Learned estimates of DFT results for real and hypothetical materials (not first-principles results):

[ML-r²SCAN] Si-doped TeO2 glass (20 cation % Si) (remark: a learned potential made the glass): dielectric constant κ (static) = 18
[ML-r²SCAN] Se-In-Ge glass (14 at.% In and 9 at.% Ge, balance Se) (remark: a learned potential made the glass): dielectric constant κ (static) = 13
[ML-r²SCAN] S-P-As glass (31 at.% P and 27 at.% As, balance S) (remark: a learned potential made the glass): dielectric constant κ (static) = 10
[ML-r²SCAN] tin niobium oxide glass (Sn0.85Nb0.15O2.075) (remark: a learned potential made the glass): dielectric constant κ (static) = 16
[ML-r²SCAN] HfAlYON glass (21 at.% Hf, 15.6 at.% Al, 4.5 at.% Y, 32.4 at.% O and 26.5 at.% N) (remark: a learned potential made the glass): dielectric constant κ (static) = 18
[ML-r²SCAN] YSiCaON glass (23.6 at.% Y, 13.8 at.% Si, 3.2 at.% Ca, 45.7 at.% O and 13.7 at.% N) (remark: a learned potential made the glass): dielectric constant κ (static) = 15
[ML-r²SCAN] lanthanum silicon oxide glass (Si/(La+Si) = 0.49) (remark: a learned potential made the glass): dielectric constant κ (static) = 14
[ML-r²SCAN] SiAlLaON glass (27.9 at.% Si, 10 at.% Al, 5.7 at.% La, 10.1 at.% O and 46.2 at.% N) (remark: a learned potential made the glass): dielectric constant κ (static) = 12
[ML-r²SCAN] amorphous Te75Ta25 oxide (remark: a learned potential made the glass): dielectric constant κ (static) = 23
[ML-r²SCAN] amorphous La35Si33Hf32 oxide (remark: a learned potential made the glass): dielectric constant κ (static) = 15
[ML-r²SCAN] amorphous Hf69Ba21Ti10 oxide (remark: a learned potential made the glass): dielectric constant κ (static) = 17
[ML-r²SCAN] Zr-Hf-Ti-O glass (cation ratio Zr:Hf:Ti = 41:38:21) (remark: a learned potential made the glass): dielectric constant κ (static) = 23